| compound | symmetry | case | theory | remark | result |
|---|---|---|---|---|---|
| monoclinic B2GaP3 | Cc, #9 | interstitial phosphorus | ML-r2SCAN with HSE06 band edges | further charges may be stable | transition level below conduction band (0/-1) 0.6 eV |
| triclinic AsIn3S4Zn | P1, #1 | - | ML-r2SCAN+rVV10 and r2SCAN | - | electron polaron binding 15 meV |
| tetragonal CeCu5In6Ir2Mg | I-42m, #121 | - | ML-r2SCAN meta-GGA | - | reflectance (633 nm) 62 % |
| orthorhombic AgHNd2O3 | Immm, #71 | - | ML-r2SCAN meta-GGA | - | vibrational free energy (1000 K) -268 meV/atom |